At the ML-HSE06 level, germanium-site bismuth in GeSe (space group Pnma) (remark: further charges may be stable) shows a transition level above valence band (0/-1) of 1.2 eV. At the ML-r2SCAN with HSE06's shift level, B₀.₆P₀.₃₂Nb₀.₀₈O₁.₉ glass (remark: a learned potential made the glass; this method failed a lab check) shows an estimated Tauc gap of 4.8 eV. According to ML-r2SCAN+rVV10, a neutral sulfur vacancy in Sc5InAu2Se6S4 (space group P2/c) (S-rich) has a defect formation energy of 2.6 eV. At the ML-r2SCAN level, crystalline MoTiN2 on amorphous HfO2 (remark: a learned potential made the glass) shows a unrelaxed work of separation of 2.0 J/m². At the ML-r2SCAN+rVV10 level, a (1 2 0)-oriented surface of HgIF (space group Cmcm) shows an ionization potential of 6.4 eV. According to ML-r2SCAN, the a-SiO2/a-HfO2 interface with Nb–Sm oxide interlayer (cation ratio 50:50) (remark: a learned potential made the glass; this method failed a lab check; the HfO2 is largely crystalline) has a threshold shift of -0.25 V. According to ML-HSE06+SOC, GaAs0.4375Sb0.5625/In0.1875Al0.8125As0.5Sb0.5 on InP(001) (remark: this method failed a lab check) has a hole barrier from the first layer into the second of 0.4 eV. At the ML-r2SCAN level, cesium copper oxide (CsCuO2) (space group Cmcm) shows an energy of formation of -1.1 eV per atom. According to ML-r2SCAN+rVV10 with HSE06 band edges, P4/mmm TiAlN2(001) [rock salt (100)] on Fm-3m NaCl(100), fit 3 (remark: this method failed a lab check) has an electron barrier of 0.6 eV. According to ML-r2SCAN, SrZn2NGe (space group I4mm) has a bulk modulus of 82 GPa. According to ML-r2SCAN, TiCoP2Ru (space group Immm) has an energy of formation of -0.8 eV per atom. At the ML-r2SCAN+rVV10 level, amorphous Si19.3Ta8.5Al4.9O67.3 (remark: a learned potential made the glass) shows a formation energy of -3.0 eV/atom. At the ML-r2SCAN level, H in Pt at 850 K shows a free energy of segregation to grain boundaries of -0.1 eV. At the ML-r2SCAN level, lanthanum copper phosphide (La2Cu6P5) (space group P-1) shows a shear modulus of 49 GPa. According to ML-RPBE, a (10-10)-oriented surface of Sc4Nb5C4N5 (space group P63mc) has an adsorption energy of Cl by RPBE of -2.2 eV. According to ML-r2SCAN, SrSi4O9 (space group P42/nmc) has a static permittivity of 8. According to an ML model of a learned potential, amorphous La24Si12.6Ti2.8O48.5N12.1 has a density of 5.2 g/cm³. At the ML-r2SCAN level, Cd3Nb on amorphous HfO2 (remark: a learned potential made the glass) shows a unrelaxed work of separation of 0.8 J/m². According to ML-r2SCAN+rVV10, amorphous La15Hf12.7Al9.7O62.5 (remark: a learned potential made the glass) has a density of 6.7 g/cm³. According to ML-HSE06, Sr3EuMn2O8 (space group Amm2) has an estimated band gap of 0.0 eV. According to ML-r2SCAN with HSE06 band edges, Ru on Mg's site in Mg2Ti2CrO9 (space group P42/mmc) (in the growth that favours it most) (remark: further charges may be stable) has a formation energy with Fermi level in mid gap of -0.6 eV. According to ML-r2SCAN+rVV10 with HSE06 band edges, monolayer ZrSe2 on Cu(111) (remark: this method failed a lab check) has an electron barrier of 0.2 eV. According to ML-r2SCAN+rVV10 with HSE06 band edges, hexagonal SrTa4O11(10-12) grown on hexagonal Al5C3N(0001) has a valence offset (film less substrate) of -2.6 eV. According to ML-r2SCAN+rVV10, a (3 0 1)-oriented surface of lanthanum iron telluride (La2FeTe4) (space group P2/m) has a surface energy of 0.5 J/m².